Surrogate-model predictions

formula, method, remark, result
Fm-3m Ag(100) on Pm-3m NiAl(110), surrogate r2SCAN+rVV10, -, work of separation (WoS) 2.4 J/m2
zinc fluoride (110)–nickel (111) interface, surrogate r2SCAN+rVV10, this method failed a lab check: a work of adhesion's change between two substrates, interfacial cleavage energy 0.8 J/m2
I41/amd YVO4(110) on R-3 Ba2BiSbO6(0001), surrogate r2SCAN+rVV10, -, work of separation (WoS) 0.6 J/m2
AlTi₄N₃ (0001) grown on bismuth selenide (0001), surrogate r2SCAN+rVV10, this method failed a lab check: work of separation, work of separation (WoS) 3.1 J/m2
Fm-3m TaC(100) on P-31m CdAs2O6(10-10), surrogate r2SCAN+rVV10, this method failed a lab check: work of separation, work of separation (WoS) 2.7 J/m2
cobalt monogermanide (100) grown on diplatinum silicide (101), surrogate r2SCAN+rVV10, -, work of separation (WoS) 2.7 J/m2
rhombohedral copper aluminum oxide (112̄0) grown on nickel ferrite (100) [spinel (110)], surrogate r2SCAN+rVV10, -, work of separation (WoS) 1.6 J/m2
palladium diarsenide (110) grown on magnesium oxide (100), surrogate r2SCAN+rVV10, this method failed a lab check: work of separation, work of separation (WoS) 0.4 J/m2
YGa₂ (112̄0) grown on Sr₂GeSe₄ (100), surrogate r2SCAN+rVV10, this method failed a lab check: work of separation, work of separation (WoS) 1 J/m2
ruthenium diboride (110)–rhenium (0001) interface, surrogate r2SCAN+rVV10, "this method has passed no lab check, and failed one on pairs that react", interfacial cleavage energy 5 J/m2
TiRu (110) grown on cobalt monosilicide (100), surrogate r2SCAN+rVV10, -, work of separation (WoS) 4.6 J/m2
Ru(0001) on Mo5Si3(101) (W5Si3 structure), surrogate r2SCAN+rVV10, "this method has passed no lab check, and failed one on pairs that react", interfacial cleavage energy 5.3 J/m2
barium bromide (001) grown on Bi₂Te₂S (0001), surrogate r2SCAN+rVV10, -, work of separation (WoS) 0.3 J/m2
I4/mcm CsN3(110) on P-421m BaS3(100), surrogate r2SCAN+rVV10, -, work of separation (WoS) 0.2 J/m2
Fm-3m PtSn2(111) on Pm-3m SrTl(110), surrogate r2SCAN+rVV10, -, work of separation (WoS) 1.5 J/m2
Ti₅Al₂C₃ (0001) grown on yttrium orthoaluminate (110), surrogate r2SCAN+rVV10, this method failed a lab check: work of separation, work of separation (WoS) 2.5 J/m2
titanium trialuminide (001) grown on calcium oxide (100), surrogate r2SCAN+rVV10, this method failed a lab check: work of separation, work of separation (WoS) 0.8 J/m2
holmium (0001) grown on Sc₃InN (111), surrogate r2SCAN+rVV10, -, work of separation (WoS) 2.8 J/m2
R-3m RbTmO2(10-14) on I-42d CuGaSe2(101), surrogate r2SCAN+rVV10, -, work of separation (WoS) 0.6 J/m2
Y₅Si₃ (101̄0) grown on calcium orthostannate (010), surrogate r2SCAN+rVV10, this method failed a lab check: work of separation, work of separation (WoS) 3.7 J/m2
Cmcm ZrSi(111) on Im-3m Cr(100), surrogate r2SCAN+rVV10, -, work of separation (WoS) 2.5 J/m2
RbSmO₂ (101̄4) grown on AlGaN₂ (010) [wurtzite (10-10)], surrogate r2SCAN+rVV10, -, work of separation (WoS) 1.2 J/m2
MgAu (100) grown on copper (111), surrogate r2SCAN+rVV10, -, work of separation (WoS) 2.7 J/m2
Hf₅Te₄ (100) grown on molybdenum disilicide (101), surrogate r2SCAN+rVV10, -, work of separation (WoS) 1.4 J/m2
Fm-3m HfB12(100) on Pnma MoGe2(101), surrogate r2SCAN+rVV10, -, work of separation (WoS) 2.9 J/m2
beryllium aluminate (101)–thallium (0001) interface, surrogate r2SCAN+rVV10, this method failed a lab check: a work of adhesion's change between two substrates, interfacial cleavage energy 0.6 J/m2
copper dialuminide (101) grown on MgPd (100), surrogate r2SCAN+rVV10, -, work of separation (WoS) 3.5 J/m2
calcium fluoride (111)–cadmium (0001) interface, surrogate r2SCAN+rVV10, this method failed a lab check: a work of adhesion's change between two substrates, interfacial cleavage energy 0.3 J/m2
nickel monoboride (010) grown on discandium carbide (101̄0), surrogate r2SCAN+rVV10, -, work of separation (WoS) 2.3 J/m2
NaScO₂ (0001) grown on scandium nitride (100), surrogate r2SCAN+rVV10, -, work of separation (WoS) 0.5 J/m2
PtSn (101̄0) grown on CoSn (101̄0), surrogate r2SCAN+rVV10, -, work of separation (WoS) 2.7 J/m2
TaRu (110) grown on iron (110), surrogate r2SCAN+rVV10, -, work of separation (WoS) 4.8 J/m2